Surrogate-model predictions

When Nb_int in the 0 charge state in CdTe (zinc-blende) is calculated with ML-r2SCAN, the migration barrier is 1.01 eV.

We ran ML-estimated HSE06 on Co migration by the interstitial mechanism in Sc2O3 (Ia-3) (bixbyite, charge +3) and found that its energy barrier for diffusion (excluding formation) is 2.08 eV.

When Ti_i^+3 in BAs (F-43m) (zinc-blende) is calculated with ML-predicted r2SCAN, the kinetic barrier to long-range diffusion is 2.56 eV.

We ran ML-estimated r2SCAN on Ga in interstitial configuration [+3] in C (diamond-cubic) and found that its migration barrier is 2.29 eV.

We ran ML-r2SCAN on Sr_Ga + V_Ga complex, q = -4 in GaP (zinc-blende) and found that its energy barrier for diffusion (excluding formation) is 2.39 eV.

When interstitial In carrying total charge +1 in β-Ga2O3 is calculated with ML-r2SCAN, the rate-limiting migration barrier is 0.84 eV.

When S_O bound to a nearest-neighbour O vacancy in charge state 0 in Y2O3 (Ia-3) (bixbyite) is calculated with surrogate HSE06, the activation energy for migration is 2.93 eV.

When interstitial Co carrying total charge 0 in bixbyite In2O3 is calculated with surrogate r2SCAN, the migration barrier is 0.63 eV.

We ran ML-estimated r2SCAN on the W interstitial, q = +2 in 4H-SiC and found that its long-range migration barrier is 2.33 eV.

We ran estimated r2SCAN on arsenic migration by the interstitial mechanism in SrTiO3 (I4/mcm) (tetragonal, charge +3) and found that its hopping barrier for long-range diffusion is 1.09 eV.

When the -1 state of mobile interstitial Cl in Si (Fd-3m) (diamond-cubic) is calculated with ML-predicted HSE06, the energy barrier for diffusion (excluding formation) is 1.27 eV.

When interstitial Ti, q = +3 in InGaZnO4 (ordered crystalline) is calculated with ML-HSE06, the migration enthalpy is 1.37 eV.

When the +2 state of C atom at an interstitial site in MgO (Fm-3m) (rock-salt) is calculated with estimated HSE06, the migration enthalpy is 1.87 eV.

We ran estimated r2SCAN on the -1 state of interstitial Br atoms in ZrSiO4 (zircon-type) and found that its diffusion barrier is 0.16 eV.

We ran ML-estimated r2SCAN on Y on the Ga site paired with a Ga vacancy, q = -1 in zinc-blende GaSb and found that its rate-limiting migration barrier is 1.89 eV.

We ran ML-estimated r2SCAN on Sb_i in charge state +3 in cuprite Cu2O and found that its energy barrier for diffusion (excluding formation) is 0.84 eV.